# Output of a DFT surrogate for possibly hypothetical materials

When Ni(111)/Na2O(111) is calculated with ML-r²SCAN+rVV10 with HSE06 band edges, the n-type SBH is 2.5 eV.
We ran ML-r²SCAN+rVV10 with HSE06 band edges on Bi(0001) on LiYF4(112) (scheelite structure) and found that its n-type SBH is 4.1 eV.
We ran ML-r²SCAN+rVV10 with HSE06 band edges on Fe(110)/AlN(11−20) and found that its n-type SBH is 2.8 eV.
We ran ML-r²SCAN+rVV10 with HSE06 band edges on Mg(0001)/CaMoO4(112) and found that its n-type SBH is 0.4 eV.
When Pt(111)/La2SiO5(100) is calculated with ML-r²SCAN+rVV10 with HSE06 band edges, the n-type SBH is 3.7 eV.
When RuAl(110)/TiO2-terminated SrTiO3(001) is calculated with ML-r²SCAN+rVV10 with HSE06 band edges, the n-type SBH is 0.3 eV.
We ran ML-r²SCAN+rVV10 with HSE06 band edges on Na(110)/Li3PO4(010) and found that its n-type SBH is 2.7 eV.
We ran ML-r²SCAN+rVV10 with HSE06 band edges on TiAl(101)/CaMoO4(001) and found that its n-type SBH is 0.5 eV.
When CuPd(110)/LiNbO3(11−20) is calculated with ML-r²SCAN+rVV10 with HSE06 band edges, the n-type SBH is 1.1 eV.
When Co(0001)/HfGeO4(112) is calculated with ML-r²SCAN+rVV10 with HSE06 band edges, the n-type SBH is 2.8 eV.
When Zn(0001) on Mg-ended KMgF3(001) (cubic perovskite structure) is calculated with ML-r²SCAN+rVV10 with HSE06 band edges, the n-type SBH is 4.5 eV.
We ran ML-r²SCAN+rVV10 with HSE06 band edges on Ga(010)/LaScO3(010) and found that its n-type SBH is 2.6 eV.